Machine-learning estimates, not calculations

At the estimated HSE06 level, Ca on the Si sublattice paired with one Zn atom in place of a host Si atom at nearest-neighbour distance in alpha-quartz SiO2 (remark: shallow levels aren't counted) shows a transition level for 0/-1 relative to the VBM of 2.58 eV. According to ML-estimated HSE06, the N interstitial next to Se at a site normally held by O in m-ZrO2 has a neutral-state association energy of 0.3 eV. According to ML-HSE06, substitutional Br on the Si sublattice paired with a Mn_i interstitial in diamond cubic Si (Fd-3m) (remark: shallow levels aren't counted) has a ε(+2/+1) − E_V of 0.39 eV. At the estimated HSE06 level, the O_C-Pt_C pair in zinc-blende SiC (remark: shallow levels aren't counted) shows a CBM-referenced depth of ε(+3/+2) of 1.97 eV. At the estimated HSE06 level, a hafnium atom occupying an indium site paired with a V_In vacancy in bixbyite In2O3 (Ia-3) (remark: shallow levels aren't counted) shows a transition level above valence band (+2/+1) of 0.49 eV. At the surrogate HSE06 level, a complex of molybdenum replacing a gallium atom and a gallium atom at an interstitial site in β-Ga2O3 (C2/m) (remark: shallow levels aren't counted) shows a location of ε(+5/+4) above the valence band edge of 1.17 eV. At the ML-HSE06 level, W at a site normally held by Hf next to one Zr atom in place of a host Hf atom in HfO2 (Pca21) (remark: shallow levels aren't counted) shows a 0/-1 level, VBM-referenced of 4.83 eV. According to ML-HSE06, a complex of a single F atom replacing O and Ta occupying one Zr site at nearest-neighbour separation in Hf0.5Zr0.5O2 in hafnia's polar orthorhombic form, with Hf and Zr in alternate (001) planes has a binding energy with the Fermi level at mid-gap of -0.23 eV. According to surrogate HSE06, Te_i with charge 0 in ZrSiO4 (zircon-type) has a migration barrier of 0.34 eV. At the ML-estimated HSE06 level, a single Si atom replacing In directly beside Cl occupying one P site in zinc-blende InP shows a binding energy (positive if they attract) (Fermi level at mid-gap) of -0.62 eV. At the surrogate HSE06 level, the As_Ge-Fe_Ge complex in rutile GeO2 (P42/mnm) shows a fixed-charge binding energy (q = +1) of 0.21 eV. According to ML-r2SCAN, the Au interstitial [+1] in BN (F-43m) (zinc-blende) has a migration barrier of 1.33 eV. According to estimated r2SCAN, Cu on the Zn site paired with a Zn vacancy with charge -2 in zinc-blende ZnS has a migration barrier of 1.29 eV. According to ML-estimated HSE06, the Al_C substitutional defect as a nearest neighbour of a single Hf atom replacing C in diamond (C) (remark: shallow levels aren't counted) has a transition level above valence band (+2/+1) of 0.26 eV. At the ML-estimated HSE06 level, Mn in place of one Al atom beside C in place of one O atom in α-Al2O3 shows a fixed-charge binding energy for C_O(+3) + Mn_Al(0) → C_O–Mn_Al(+3) of 1.82 eV. According to ML-estimated HSE06, a single F atom replacing P paired with substitutional As on the Ga site at nearest-neighbour distance in 3C-GaP (remark: shallow levels aren't counted) has a thermodynamic -1/-2 level above the valence band of 2.09 eV.